Rough figures, taken from calculations and perturbed at random

At the approximate HSE06 level, O(Si) diffusing via V(Si) in the 0 charge state in SiC (space group P63mc) (4H, unpaired electrons: 2) (remark: In r2SCAN the search met a form with two or more host atoms on other elements' sites, 5.6 eV under the path's top; The r2SCAN search in 96 sites also met a path whose top is at only about 6.6 eV; If the spin changes on the way, to 0 unpaired electrons, the barrier in r2SCAN could be as low as 5.44 eV; If the spin changes on the way, to 0 unpaired electrons, the barrier in HSE06 could be as low as 5.82 eV, or lower if opposite spins part; In r2SCAN, in the smaller cell, this record's own spin lies at only 6.23 eV at the highest saddle of the path with 0 unpaired electrons) shows an activation energy for migration (within the (0 0 1) plane) of 7.28 eV.
According to approximate HSE06, the Mg_Al substitutional defect with one Mg atom in place of a host Al atom as its nearest neighbour in theta-Al2O3 has a binding energy (positive if they attract) (between neutral defects) of -0.04 eV.
At the approximate HSE06 level, Cd occupying one Ga site and the Cd-on-Ga substitution side by side in wurtzite GaN shows a binding energy at E_F = the conduction band's bottom of -0.48 eV.
At the approximate HSE06 level, the V_In-V_O complex in crystalline InGaZnO4, with Ga and Zn ordered in rows shows an energy lowering upon pairing, v_In(-3) + v_O(+2) → v_In–v_O(-1) of 2.66 eV.
According to approximate HSE06, lithium in place of one zinc atom next to a missing zinc atom in wurtzite ZnO (space group P63mc) (remark: Li_Zn–v_Zn(+1) can rearrange into a lower defect) has a charge transition level (+1/0) below the conduction band minimum of 2.42 eV.
According to approximate HSE06, a complex of one Sc atom in place of a host Al atom and the O_N substitutional defect at nearest-neighbour separation in 2H-AlN has a complex binding energy for total charge +1 of 0.22 eV.
At the approximate r2SCAN level, diffusing Al interstitials with charge +1 in WS2 (bulk 2H) (remark: r2SCAN's barrier changed by -0.12 eV from the smaller supercell to the larger, so it may not be converged in the cell's size) shows a hopping barrier for long-range diffusion (within the (0 0 1) plane) of 1.92 eV.
According to approximate HSE06, C at a site normally held by O as a nearest neighbour of a single S atom replacing O in alpha-quartz SiO2 (space group P3221) has an energy gain upon C_O(+1) + S_O(0) → C_O–S_O(+1) of 2.71 eV.
At the approximate r2SCAN level, C_O + V_O complex with charge 0 in HfO2 (space group Pca21) (polar orthorhombic) shows a long-range migration barrier (along [0 0 1]) of 1.29 eV.
According to approximate HSE06, a vacancy on the N site in BN (space group F-43m) (remark: v_N can rearrange into a lower defect) has a +2/+1 ionization level above the VBM of 0.36 eV.
At the approximate HSE06 level, a complex of Ga in place of one Hf atom and Mg at a Hf site in HfZrO4 (space group Pc) (an ordered alloy) (remark: the host may rearrange around Ga_Hf–Mg_Hf(0); the host may rearrange around Ga_Hf–Mg_Hf(-1)) shows a ε(0/-1) referenced to the valence band edge of 0.91 eV.
At the approximate HSE06 level, a complex of Al on the Si site and La on the Zr site in zircon, ZrSiO4 (remark: the host may rearrange around Al_Si–La_Zr(+1)) shows a binding energy of the complex formed via Al_Si(+1) + La_Zr(0) → Al_Si–La_Zr(+1) of 0.53 eV.
At the approximate DFT (r2SCAN) level, vanadium migration by the interstitial mechanism in GaP (space group F-43m) (zinc-blende, charge 0, unpaired electrons: 5) shows a migration barrier (in all three dimensions) of 1.04 eV.
At the approximate HSE06 level, a vacant O site next to a vacancy left by a missing O atom in C-type Y2O3 shows a E(0/-1) − E_VBM of 4.74 eV.
According to approximate r2SCAN, He in interstitial configuration in charge state 0 in BeO (space group P63mc) (wurtzite) has a hopping barrier for long-range diffusion (along [0 0 1]) of 1.55 eV.
At the approximate HSE06 level, a complex of C substituting for S and the S vacancy in molybdenite (MoS2) (space group P63/mmc) shows a pair binding energy (C_S(-1) + v_S(0) → C_S–v_S(-1)) of 1.32 eV.
At the approximate HSE06 level, F on O's site next to Zr on Sc's site in cubic Sc2O3 (space group Ia-3) shows a +1/0 thermodynamic level (from VBM) of 4.92 eV.
At the approximate HSE06 level, Sn at a site normally held by Ge in the first coordination shell of substitutional Sn on the Ge site in germanium shows a binding energy (positive if they attract) (Sn_Ge(0) + Sn_Ge(0) → Sn_Ge–Sn_Ge(0)) of -0.24 eV.
At the approximate HSE06 level, a complex of molybdenum substituting for indium and a fluorine interstitial in bixbyite In2O3 (space group Ia-3) (remark: F_i can rearrange into a lower defect) shows a binding energy associated with Mo_In(+2) + F_i(-1) → Mo_In–F_i(+1) of 1.03 eV.
According to approximate HSE06, the silicon vacancy beside a gallium atom occupying a silicon site in Si-I (remark: at or just beyond a band edge in HSE06) has a transition level for -1/-2 relative to the VBM of 0.87 eV.
At the approximate HSE06 level, the nearest-neighbour pair of F occupying one O site and Sb on the Sn sublattice in rutile SnO2 (space group P42/mnm) (remark: at or just beyond a band edge in HSE06) shows a ε(+2/0) above the valence band maximum of 2.76 eV.
At the approximate HSE06 level, the C_O substitutional defect immediately neighbouring Hf substituting for Ga in beta-Ga2O3 (remark: C_O–Hf_Ga(+5) may not be converged; the host may rearrange around C_O–Hf_Ga(+3); the host may rearrange around C_O–Hf_Ga(+5)) shows a transition level above valence band (+5/+3) of 1.22 eV.
According to approximate HSE06, substitutional N on the O sublattice paired with N replacing an O atom in MgO (space group Fm-3m) (remark: N_O–N_O(+4) may not be converged) has a +4/+3 thermodynamic level (from VBM) of -0.13 eV.
According to approximate HSE06, the F_O substitutional defect immediately neighbouring one H atom in an interstitial position in hexagonal GeO2 has a binding energy of the complex formed via F_O(-1) + H_i(+1) → F_O–H_i(0) of 1.09 eV.